Estimates for ideal, clean interfaces

formula, theory, remark, work of separation [J/m²]
hexagonal Hf(10-10) covered by monoclinic Pd5B2(100), surrogate r2SCAN+rVV10, -, 4.84
cubic CeO2(111) covered by monoclinic MgV2O6(001), surrogate r2SCAN+rVV10, -, 0.72
body-centered cubic Nb(110) covered by MgCu2-type ScNi2(100), surrogate r2SCAN+rVV10, -, 3.96
Fm-3m YSe(100) on Pnma IrSi(101), surrogate r2SCAN+rVV10, -, 2.41
orthorhombic Sc2S3(001) covered by B2 TbZn(110), surrogate r2SCAN+rVV10, this method failed a lab check: work of separation, 1.84
hexagonal WC(11-20) covered by cubic MgPd(110), surrogate r2SCAN+rVV10, -, 2.91
CsCl-type TiRe(110) covered by hexagonal NbSe2(0001), surrogate r2SCAN+rVV10, -, 2.73
orthorhombic BiTi8O7(010) covered by CuAu-I-type MnPt(110), surrogate r2SCAN+rVV10, -, 2.43
N-terminated Ta2N(11−21) (ε-Fe2N type)–CuAu(101) interface, surrogate r2SCAN+rVV10, "this method has passed no lab check, and failed one on pairs that react", 1.98
orthorhombic CrB(010) covered by orthorhombic FeAl3Si2(001), surrogate r2SCAN+rVV10, -, 5.06
cubic GeTe(111) covered by trigonal HfS2(0001), surrogate r2SCAN+rVV10, -, 0.28
hexagonal TiB2(10-11) covered by 3C-Ag(111), surrogate r2SCAN+rVV10, -, 2.15
P63/mmc Zr(10-10) on Pn-3m Ag2O(100), surrogate r2SCAN+rVV10, this method failed a lab check: work of separation, 5.74
t-ZrO2(001) covered by orthorhombic NaAlF4(010), surrogate r2SCAN+rVV10, -, 0.68
L12 TmIn3(110) covered by tetragonal Mo2N(101), surrogate r2SCAN+rVV10, -, 3.45
cubic ScNiSb(110) covered by tetragonal Sn(110), surrogate r2SCAN+rVV10, this method failed a lab check: work of separation, 1.82